Surrogate-model predictions

compound	functional	remark	result
V5Si3(110) (I4/mcm) on top of DyH2(111) (Fm-3m)	ML-r2SCAN+rVV10	-	work of separation per unit area 2.46 J/m2
I4/mmm ZrAl3(001) on Pm-3m HfIr3(111)	ML-r2SCAN+rVV10	-	work of separation per unit area 4.7 J/m2
P-3m1 PtTe2(0001) on Im-3m Na(110)	ML-r2SCAN+rVV10	-	work of separation per unit area 0.96 J/m2
P63/mmc Nb4AlC3(0001) on Fm-3m BaF2(111)	ML-r2SCAN+rVV10	this method failed a lab check: work of separation	work of separation per unit area 0.77 J/m2
CoPt(001) (P4/mmm) on top of ZnAl2O4(100) (Fd-3m)	ML-r2SCAN+rVV10	this method failed a lab check: work of separation	work of separation per unit area 2.46 J/m2
Sr(10-11) (P63/mmc) on top of TaSi2(0001) (P6422)	ML-r2SCAN+rVV10	-	work of separation per unit area 1.83 J/m2
P-4m2 CdZnTe2(112) [zincblende (110)] on Pnnm In4Te3(010)	ML-r2SCAN+rVV10	-	work of separation per unit area 0.3 J/m2
HfRu(111) (Pm-3m) on top of ScAs(100) (Fm-3m)	ML-r2SCAN+rVV10	-	work of separation per unit area 2.67 J/m2
CoSn2(100) (I4/mcm) on top of Ru(10-10) (P63/mmc)	ML-r2SCAN+rVV10	-	work of separation per unit area 3 J/m2
P63/mmc Pt2Si3(10-10) on P63/mmc Ru(0001)	ML-r2SCAN+rVV10	-	work of separation per unit area 3.58 J/m2
Na(110) (Im-3m) on top of Ir3Si4(100) (Pnma)	ML-r2SCAN+rVV10	-	work of separation per unit area 1.49 J/m2
I41/amd Sn(101) on Pm-3m CoAl(111)	ML-r2SCAN+rVV10	-	work of separation per unit area 3.41 J/m2
Fd-3m YRh2(110) on Pnma BaCeO3(001)	ML-r2SCAN+rVV10	this method failed a lab check: work of separation	work of separation per unit area 2.01 J/m2
Pd(111) (Fm-3m) on top of Th3Sb4(110) (I-43d)	ML-r2SCAN+rVV10	this method failed a lab check: work of separation	work of separation per unit area 3.24 J/m2
Ta2C(01-11) (P-3m1) on top of CoGe2(110) (Cmce)	ML-r2SCAN+rVV10	-	work of separation per unit area 3.64 J/m2
Sr2ZnN2(110) (I4/mmm) on top of MgGeN2(120) (Pna21)	ML-r2SCAN+rVV10	-	work of separation per unit area 1.35 J/m2
ErMg(111) (Pm-3m) on top of NbIr3(111) (Pm-3m)	ML-r2SCAN+rVV10	-	work of separation per unit area 3.99 J/m2
SiSe2(010) (Ibam) on top of MgRh2O4(100) (Fd-3m)	ML-r2SCAN+rVV10	-	work of separation per unit area 1.84 J/m2
Pnma PbBr2(100) on Cmcm InI(010)	ML-r2SCAN+rVV10	-	work of separation per unit area 0.2 J/m2
Ru(0001) coating on polar orthorhombic hafnia-type ZrO2(110)	ML-r2SCAN+rVV10	this method failed a lab check: a work of adhesion's change between two substrates	interface separation energy 1.97 J/m2
NaHoS2(10-14) (R-3m) on top of SnSb2Te4(0001) (R-3m)	ML-r2SCAN+rVV10	-	work of separation per unit area 0.28 J/m2
Pa-3 PdSb2(111) on R-3m MgB9N(0001)	ML-r2SCAN+rVV10	this method failed a lab check: work of separation	work of separation per unit area 2.08 J/m2
TiN(100) (Fm-3m) on top of Sr2B2O5(001) (P21/c)	ML-r2SCAN+rVV10	this method failed a lab check: work of separation	work of separation per unit area 0.81 J/m2
Fm-3m Ir(111) on R-3m RbLaS2(0001)	ML-r2SCAN+rVV10	this method failed a lab check: work of separation	work of separation per unit area 0.43 J/m2
W(110) (Im-3m) on top of BiI3(01-12) (R-3)	ML-r2SCAN+rVV10	this method failed a lab check: work of separation	work of separation per unit area 1.77 J/m2
Ti(10-11) (P63/mmc) on top of NbIr3(110) (Pm-3m)	ML-r2SCAN+rVV10	-	work of separation per unit area 6.3 J/m2
HfGeTe4(010) (Cmc21) on top of RbHoO2(10-11) (R-3m)	ML-r2SCAN+rVV10	-	work of separation per unit area 0.42 J/m2
Zr(0001) coating on B-terminated YB2(0001)	ML-r2SCAN+rVV10	this method has passed no lab check, and failed one on pairs that react	interface separation energy 7.59 J/m2
Sr(001) on GeO2(100) (rutile structure)	ML-r2SCAN+rVV10	this method failed a lab check: a work of adhesion's change between two substrates	interface separation energy 2.41 J/m2
Hf3Ge(110) (P42/n) on top of ZrIr3(110) (Pm-3m)	ML-r2SCAN+rVV10	-	work of separation per unit area 6.55 J/m2
Fm-3m Rb2PtCl6(100) on P-3m1 Ba5Nb4O15(0001)	ML-r2SCAN+rVV10	-	work of separation per unit area 0.33 J/m2
P63/mmc Mg(10-10) on P-3m1 SiTe2(0001)	ML-r2SCAN+rVV10	-	work of separation per unit area 1.19 J/m2